Calculated results with some random noise added

C, B_i, q = +1, diamond-cubic / approximate r2SCAN / migration barrier (in all three dimensions) 0.98 eV
BeO (P63mc), mobile interstitial C in charge state -2, wurtzite / approximate HSE06 / activation energy for migration (in all three dimensions) 1.51 eV
HfO2, +5 state of As_i, polar orthorhombic / approximate HSE06 / long-range migration barrier (along [0 0 1]) 3.09 eV
YOF, B(i) with charge -1, rhombohedral / approximate r2SCAN (remark: At the lowest form the closed shell isn't the lowest electronic state) / diffusion barrier (within the (0 0 1) plane) 0.84 eV
Cu2O, interstitial H atoms, q = +1, cuprite / approximate r2SCAN / migration barrier (in all three dimensions) 0.12 eV
La2O3, Pd in interstitial configuration in charge state 0, hexagonal / approximate r2SCAN / rate-limiting migration barrier (within the (0 0 1) plane) 0.08 eV
monoclinic ZrO2, interstitial Sn atoms, q = 0 / approximate r2SCAN / kinetic barrier to long-range diffusion (along [1 0 1]) 1.71 eV
CaF2 (Fm-3m), Au migration by the interstitial mechanism, fluorite-type, charge -1 / approximate HSE06 (remark: In r2SCAN a form with the displaced host atom further from the guest, or the host further rearranged, lies up to 0.6 eV below the lowest compact form; The lowest form's or the saddle's largest moves, in the smaller cell and then in HSE06, add up to over 0.8 Å, so HSE06's value is less sure) / kinetic barrier to long-range diffusion (within the (1 1 1) plane) 0.12 eV
θ-Al2O3, interstitially diffusing In carrying total charge +3 / approximate HSE06 (remark: The r2SCAN search in the smaller supercell gave a path whose top lies 0.5 eV above this path's highest saddle in that same cell; In r2SCAN a form with the displaced host atom further from the guest, or the host further rearranged, lies up to 0.5 eV below the lowest compact form; The r2SCAN search in 100 sites also met a path whose top is at only about 0.8 eV) / hopping barrier for long-range diffusion (along [0 1 0]) 0.8 eV
Si3N4 (P63/m), Ag_i^0, β-phase, unpaired electrons: 1 / approximate r2SCAN / rate-limiting migration barrier (along [0 0 1]) 0.29 eV
GaAs (F-43m), Se_As–V_As complex carrying total charge +2, zinc-blende / approximate r2SCAN (remark: The guest and the vacancy have formal charges of one sign, so they may repel, and be kept together only by the definition) / migration enthalpy (in all three dimensions) 2.26 eV
InGaAs2 (P-4m2), interstitially diffusing Au in charge state +1, ordered zinc-blende / approximate HSE06 / migration barrier (within the (0 0 1) plane) 0.69 eV